Calculated results with some random noise added

According to approximate r2SCAN, the +1 state of the interstitial Cu atom in HfO2 (P21/c) (monoclinic) has a long-range migration barrier (within the (1 0 0) plane) of 2.13 eV.
At the approximate r2SCAN level, interstitially diffusing Ga with charge +1 in Si2N2O (orthorhombic) shows a migration barrier (along [0 0 1]) of 0.67 eV.
According to approximate r2SCAN, Mo_int in charge state +3 in ZnS (F-43m) (zinc-blende, unpaired electrons: 3) has a migration barrier (in all three dimensions) of 1.3 eV.
At the approximate r2SCAN level, He atom at an interstitial site in fcc Ir shows a migration energy (in all three dimensions) of 0.21 eV.
At the approximate r2SCAN level, interstitial Si with charge +2 in zinc-blende BAs (remark: In r2SCAN a form with the displaced host atom further from the guest, or the host further rearranged, lies up to 0.8 eV below the lowest compact form) shows a diffusion barrier (in all three dimensions) of 1.39 eV.
According to approximate r2SCAN, S on the O site paired with a O vacancy carrying total charge 0 in SiO2 (α-quartz) (remark: At the highest saddle the closed shell isn't the lowest electronic state) has a migration enthalpy (along [0 0 1]) of 5.17 eV.
According to approximate r2SCAN, Ta interstitial with charge 0 in MoS2 (P63/mmc) (bulk 2H, unpaired electrons: 5) (remark: In r2SCAN a form with the displaced host atom further from the guest, or the host further rearranged, lies up to 0.6 eV below the lowest compact form; If the spin changes on the way, to 1 unpaired electrons, the barrier in r2SCAN could be as low as 1.76 eV; If the spin changes on the way, to 3 unpaired electrons, the barrier in r2SCAN could be as low as 1.78 eV) has a migration barrier (within the (0 0 1) plane) of 2.69 eV.
At the approximate r2SCAN level, mobile interstitial Ti, q = +4 in HfSiO4 (zircon-type) (remark: r2SCAN's barrier changed by +0.55 eV from the smaller supercell to the larger, so it may not be converged in the cell's size) shows a migration energy (along [0 0 1]) of 1.06 eV.
At the approximate HSE06 level, interstitially diffusing Co in charge state +1 in BeO (wurtzite, unpaired electrons: 2) shows a migration barrier (within the (0 0 1) plane) of 0.97 eV.